Throughout this document, values are a machine-learned model's estimates of what the named functional would produce, not calculations or measurements. Some random noise has been added.

The solute segregation energy (energy with the dopant at its preferred interface site less that with it in the semiconductor) that ML-r2SCAN assigns to Bi on the Si sublattice in the interfacial region of Ag/Si(110) (remark: an idealized interface) is about -1.7 eV.
ML-r2SCAN predicts the segregation energy (dopant energy at the best interface site minus that inside the semiconductor) for substitutional Si on the Ge site at the junction of Ti$_5$Si$_3$ and Ge(110) (remark: an idealized interface) to be -0.2 eV.
Property: dopant segregation energy; system: a single Sb atom replacing Si placed at the NbC-on-Si(001) interface (remark: an idealized interface); ML-r2SCAN value: about -0.8 eV.
Our ML-r2SCAN estimate of the best-site segregation energy for C substituting for Si at the interface of a-AlO$_{1.29}$N$_{0.14}$ on Si(001) (remark: an idealized interface; a learned potential made the glass) is about -0.2 eV.
For the interface segregation energy (lowest-energy interface site minus semiconductor bulk site) for the Co_i defect at the junction of Gd$_3$Si$_5$ and Si(110) (remark: an idealized interface), the ML-r2SCAN value is -2.22 eV.
Evaluating the dopant segregation energy for the HfNi$_2$Si$_2$/Si(111) interface with Ni at an interstitial site (remark: an idealized interface) with ML-r2SCAN gives -2.0 eV.
What does ML-r2SCAN give for the dopant segregation energy (best interface site relative to the semiconductor interior, negative if the interface is preferred) of the Al interstitial at the Gd$_3$Si$_5$/Ge(001) interface (remark: an idealized interface)? -3.1 eV.
The ML-r2SCAN prediction for the segregation energy per dopant atom of an extra Li atom between lattice sites at the ScAg/SiGe(001) interface (remark: an idealized interface) is -1.01 eV.
The segregation energy (negative when the best interface site is more stable than a site inside the semiconductor) for one B atom in an interstitial position at the Y$_5$Ge$_3$/Si(111) interface (remark: an idealized interface), according to ML-r2SCAN, is -3.3 eV.
